Estimates, from a fitted model

# ML-estimated thermal conductivity [W/(m K)]
Al0.14In0.86As, 6.8
CrSnBeAs3, 4.85
Rb2TlAg4Br7, 0.188
Ca4GdAl3O10, 2.09
LiTi3Se3, 1.70
RbCr0.9Tm0.1Te2 (R-3m), 1.10
Rb3Bi2I6Cl3, 0.236
Ho3TlMnTe6, 0.66